Estimated by a model fitted to DFT

At the ML-predicted r²SCAN+rVV10 level, Pnma HfSi(001) on P-3m1 NiTe2(0001) shows a work of separation (WoS) of 1.55 J m-2.
At the ML-predicted r²SCAN+rVV10 level, Ta3AlC2 (0001)/ZnAs2 (100) (remark: this method failed a lab check: work of separation) shows a work of separation (WoS) of 2.14 J m-2.
At the ML-predicted r²SCAN+rVV10 level, SnSb2Te4 (0001)/YI3 (0001) shows a work of separation (WoS) of 0.22 J m-2.
According to ML-predicted r²SCAN+rVV10, Ca2Ge (100)/AlTaO4 (010) has a work of separation (WoS) of 1.43 J m-2.
At the ML-predicted r²SCAN+rVV10 level, TiAl3 (112)/orthorhombic CsPbBr3 (010) (remark: this method failed a lab check: work of separation) shows a work of separation (WoS) of 0.79 J m-2.
According to ML-predicted r²SCAN+rVV10, NdSe (100)/Mg (10-11) has a work of separation (WoS) of 0.94 J m-2.
At the ML-predicted r²SCAN+rVV10 level, LaMg3 (100)/PtSn (10-10) shows a work of separation (WoS) of 2.23 J m-2.
At the ML-predicted r²SCAN+rVV10 level, RuAl (110)/Ba2SnO4 (001) (remark: this method failed a lab check: work of separation) shows a work of separation (WoS) of 0.73 J m-2.
According to ML-predicted r²SCAN+rVV10, Nb2AlC (0001)/Pt (100) has a work of separation (WoS) of 6.56 J m-2.
According to ML-predicted r²SCAN+rVV10, Bi4O7 (010)/La2O2S (0001) has a work of separation (WoS) of 0.63 J m-2.
According to ML-predicted r²SCAN+rVV10, TaIr3 (111)/TmIn3 (111) has a work of separation (WoS) of 3.42 J m-2.
At the ML-predicted r²SCAN+rVV10 level, P-3m1 TiS2(0001) on I-42d CdSnAs2(110) shows a work of separation (WoS) of 0.33 J m-2.
At the ML-predicted r²SCAN+rVV10 level, PdTe (0001)/LiOH (001) (remark: this method failed a lab check: work of separation) shows a work of separation (WoS) of 0.23 J m-2.
According to ML-predicted r²SCAN+rVV10, ScS (100)/SbI3 (10-11) (remark: this method failed a lab check: work of separation) has a work of separation (WoS) of 0.76 J m-2.
According to ML-predicted r²SCAN+rVV10, YGe (001)/t-ZrO2 (100) (remark: this method failed a lab check: work of separation) has a work of separation (WoS) of 1.77 J m-2.
According to ML-predicted r²SCAN+rVV10, LaRh2 (110)/Ca3SiO (001) (remark: this method failed a lab check: work of separation) has a work of separation (WoS) of 1.88 J m-2.